Properties predicted by machine learning for real and hypothetical materials (not calculations):

We ran ML-r²SCAN on a neutral Au monovacancy in Hf4Ta20Al6Au6C9 (No. 160) (Au-rich growth conditions) and found that its formation energy is 1.8 eV.